# Predictions of a model fitted to DFT

We ran ML-r2SCAN+U on hexagonal La₃NiAl₂O₉ (space group P6₃, No. 173) (at 300 K) and found that its lattice contribution to thermal conductivity in the isotopically pure limit is 2.88 W/mK.
We ran ML-r2SCAN meta-GGA on monoclinic LiGdP₂O₇ (space group P2₁, No. 4) (remark: without LO-TO splitting) and found that its top zone-centre optical mode is 1203 1/cm.
When tetragonal NbRhAl₂ (space group P4/mmm, No. 123) is calculated with ML-r2SCAN meta-GGA, the Drude plasma energy ħΩ_p is 4.71 eV.
We ran ML-r2SCAN meta-GGA on the (10-17) surface of Na4Cl (space group R-3m) and found that its surface energy γ is 0.20 J m-2.
We ran ML-r2SCAN meta-GGA on tetragonal CMoMnFe (space group P4mm, No. 99) and found that its Drude plasma energy ħΩ_p is 2.92 eV.
When Mg₂NF(101) contacted by RuO₂(100) is calculated with ML-r2SCAN+rVV10 with HSE06 band edges (remark: this method failed a lab check), the n-type Schottky barrier is 2.83 eV.
We ran ML-r2SCAN+rVV10 on the AuZn(111)/GaF₃(0001) interface (remark: this method failed a lab check) and found that its work of interfacial separation is 1.11 J m-2.
We ran ML-r2SCAN+rVV10 on Fe(110)/Sc₂O₃(110) (remark: this method failed a lab check) and found that its work of separation (WoS) is 1.54 J m-2.
When glassy Ta₀.₅₂La₀.₃Zr₀.₁₁Hf₀.₀₇O₂.₁₁ is calculated with ML-r2SCAN with HSE06's shift (remark: a learned potential made the glass; this method failed a lab check), the predicted E_Tauc is 4.96 eV.
When orthorhombic Cs₄BrCl₃ (space group Cmmm, No. 65) is calculated with ML-r2SCAN+rVV10, the mh is 4.2 m₀.
When triclinic Bi₈In₃IrTa₄O₂₈ (space group P1, No. 1) is calculated with ML-HSE06 hybrid DFT, the predicted VBM–CBM gap is 2.46 eV.
We ran ML-r2SCAN meta-GGA on a (110)-oriented surface of tetragonal NaGa₂Al (space group P4/mmm, No. 123) and found that its E_vac − EF is 3.43 eV.
We ran ML-r2SCAN meta-GGA on monoclinic Y₅Pd₂Ga (space group C2, No. 5) and found that its rigidity modulus is 18.5 GPa.
We ran ML-r2SCAN+rVV10 with HSE06 band edges on AlGaAs₂(100) [zincblende (110)] contacted by Zr₅Al₃C(0001) (remark: this method failed a lab check) and found that its n-type Schottky barrier is 0.83 eV.
We ran ML-r2SCAN with HSE06 band edges on LaPd₅ on a N-terminated diamond(110) substrate (remark: this method failed a lab check) and found that its n-type Schottky barrier is 2.55 eV.
We ran ML-r2SCAN+rVV10 on the AlP(110)/CoF₂(100) interface (remark: this method failed a lab check) and found that its work of interfacial separation is 1.35 J m-2.
When TiRu on an α-Ga₂O₃(0001) substrate is calculated with ML-r2SCAN with HSE06 band edges (remark: this method failed a lab check), the n-type Schottky barrier is 0.24 eV.
When triclinic C₁₆H₁₁BrI₂Te (space group P-1, No. 2) is calculated with ML-r2SCAN+rVV10, the mh is 4.1 m₀.
We ran ML-r2SCAN meta-GGA on the (210) surface of ScTaRh2Bi2 (space group Pmn21) and found that its surface energy γ is 1.43 J m-2.
We ran ML-r2SCAN+rVV10 with HSE06 band edges on Cu(111)/Mg-terminated KMgF₃(001) and found that its n-type Schottky barrier is 4.87 eV.
We ran ML-HSE06+SOC on the interface of In₀.₄₃₇₅Ga₀.₅₆₂₅P with InAs₀.₀₆₂₅P₀.₉₃₇₅ grown on In₀.₇₅Al₀.₂₅As(001) (remark: this method failed a lab check) and found that its electron barrier from In₀.₄₃₇₅Ga₀.₅₆₂₅P into InAs₀.₀₆₂₅P₀.₉₃₇₅ is -0.14 eV.
When tetragonal YZn₃Si₃F₂₁ (space group P42₁2, No. 90) is calculated with ML-PBE0, the total (electronic + ionic) dielectric constant is 5.53.
When glassy In₀.₄₅Hf₀.₄₃Sn₀.₁₂O₁.₇₇₅ is calculated with ML-r2SCAN+rVV10 (remark: a learned potential made the glass), the dens. is 7.98 g/cm3.
We ran ML-r2SCAN+rVV10 on monolayer ZrS2 on Cd(0001) and found that its unrelaxed W_sep is 0.59 J m-2.